Compound, Space group, System, Method, Remark, Result
Ni(001) in contact with W-terminated W2B(001), -, -, ML-r2SCAN+rVV10, this method failed a lab check, work of separation 5.75 J/m²
(11-28)-oriented Ti3RhC2 surface, "P63/mmc, #194", -, an ML model of the study of adsorption in HSE06 (starting from r2SCAN's structures), -, adsorption energy of CO by HSE06 -2.33 eV
amorphous Hf67Sc33 oxynitride with 18% N, -, -, ML-r2SCAN with HSE06's shift, a learned potential made the glass; this method failed a lab check, predicted Tauc gap 3.96 eV
Zn2GeSnAs4, "I-4, #82", "vacancy on the Sn sublattice (V(Sn)), in the growth that favours it most", ML-r2SCAN+rVV10 with HSE06 band edges, further charges may be stable, formation energy with Fermi level in mid gap 1.98 eV